Estimates for ideal, clean interfaces

According to surrogate r2SCAN+rVV10, tetragonal NiF$_2$(100) on a trigonal Tm$_2$O$_2$S(01-11) substrate has a work of separation W$_{sep}$ of 0.82 J/m2.

At the surrogate r2SCAN+rVV10 level, Fm-3m TbTe(100) on Pm-3m PrMg(100) shows a work of separation W$_{sep}$ of 1.28 J/m2.

At the surrogate r2SCAN+rVV10 level, tetragonal Ba$_2$ZrO$_4$(001) on an orthorhombic BaZnOS(010) substrate shows a work of separation W$_{sep}$ of 0.4 J/m2.

At the surrogate r2SCAN+rVV10 level, antiperovskite Ti$_3$AlN(110) on a fcc Pt(100) substrate shows a work of separation W$_{sep}$ of 6.84 J/m2.

At the surrogate r2SCAN+rVV10 level, tetragonal Ta$_2$B(101) on a hexagonal V$_2$AlC(0001) substrate shows a work of separation W$_{sep}$ of 4.87 J/m2.

According to surrogate r2SCAN+rVV10, rhombohedral RbTbS$_2$(10-14) on an orthorhombic As$_2$O$_5$(100) substrate has a work of separation W$_{sep}$ of 1.26 J/m2.

At the surrogate r2SCAN+rVV10 level, rhombohedral KNdTe$_2$(0001) on a hexagonal BeO(10-10) substrate shows a work of separation W$_{sep}$ of 0.35 J/m2.

At the surrogate r2SCAN+rVV10 level, orthorhombic SrCaGe(100) on an orthorhombic P(010) substrate shows a work of separation W$_{sep}$ of 0.94 J/m2.

According to surrogate r2SCAN+rVV10, Im-3m Li(110) on C2/c SnNb2O6(001) (remark: this method failed a lab check: work of separation) has a work of separation W$_{sep}$ of 1.97 J/m2.

According to surrogate r2SCAN+rVV10, C15 ScNi$_2$(100) on a B20 PdGa(100) substrate has a work of separation W$_{sep}$ of 3.33 J/m2.

According to surrogate r2SCAN+rVV10, A15 Nb$_3$Te(110) on a cubic Bi$_4$Si$_3$O$_{12}$(110) substrate (remark: this method failed a lab check: work of separation) has a work of separation W$_{sep}$ of 2.69 J/m2.

According to surrogate r2SCAN+rVV10, tetragonal AgInSe$_2$(110) on a tetragonal MnO$_2$(100) substrate has a work of separation W$_{sep}$ of 0.84 J/m2.